| formula | symmetry | case | functional | remark | result |
|---|---|---|---|---|---|
| CdZn7S8 | No. 216 | Zn vacancy hopping, ion charge: 2, path: the easiest | ML-r2SCAN on a learned potential's paths | - | migration barrier E_m 1.27 eV |
| Sb(0001) on TaSi2(11−21) (C40 structure) | - | - | ML-r2SCAN+rVV10 | this method failed a lab check | separation work 1.14 J/m^2 |
| NbZr3Ta8 | No. 156 | - | ML-r²SCAN | - | predicted energy band gap 0.00 eV |
| SnGeTeSe | No. 11 | - | ML-HSE | - | predicted energy band gap 0.65 eV |
| SrSc2Te4 | No. 160 | Sr monovacancy | ML-r2SCAN+rVV10 with HSE06 band edges | further charges may be stable | trap level E_t − E_v (0/−) 0.05 eV |
| Sr6Y2Al4O15 | No. 5 | substitutional Mn on the Y site, in the growth that favours it most | ML-r2SCAN with HSE06 band edges | further charges may be stable | midgap formation energy 0.97 eV |
| Cs3RbNa4ThZr3Br24 | No. 9 | - | ML-r2SCAN and r2SCAN+rVV10 | - | total (electronic + ionic) dielectric constant 6.9 |
| Cu2CoGeO4 | No. 10 | - | ML-r2SCAN+U | without LO-TO splitting | highest optical phonon frequency at Γ 739 cm⁻¹ |